P6/mmm ThNi2(10-11) on Pcca BiGaO3(001) by ML-r2SCAN+rVV10 with HSE06 band edges (remark: this method failed a lab check) -> Ec − EF at the interface 0.5 eV
P6/mmm YCu5(10-10) on Pmc21 InGaN2(010) [wurtzite (10-10)] by ML-r2SCAN+rVV10 with HSE06 band edges (remark: this method failed a lab check) -> Ec − EF at the interface 0.0 eV
P63/mmc Hf(0001) on R-3m NaInSe2(01-12), fit 3 by ML-r2SCAN+rVV10 with HSE06 band edges (remark: this method failed a lab check) -> Ec − EF at the interface 0.1 eV
TbHg(111) [Pm-3m]/InGaAs2(112) [P-4m2] [zincblende (110)] stack by ML-r2SCAN+rVV10 with HSE06 band edges (remark: this method failed a lab check; 4f levels left out) -> Ec − EF at the interface 0.0 eV
Ti2O(0001) [P-3m1]/Mg3Nb6O11(11-20) [P-3m1] stack by ML-r2SCAN+rVV10 with HSE06 band edges (remark: this method failed a lab check) -> Ec − EF at the interface 0.6 eV
MnPt(110) [P4/mmm]/ZrO2(111) [Fm-3m] stack by ML-r2SCAN+rVV10 with HSE06 band edges (remark: this method failed a lab check) -> Ec − EF at the interface 1.5 eV
YPd3(110) [Pm-3m]/WS3(100) [Pnma] stack by ML-r2SCAN+rVV10 with HSE06 band edges (remark: this method failed a lab check) -> Ec − EF at the interface 0.3 eV
TiGe2(010) [Fddd]/AgCd2GaS4(010) [Pmn21] stack by ML-r2SCAN+rVV10 with HSE06 band edges (remark: this method failed a lab check) -> Ec − EF at the interface 0.5 eV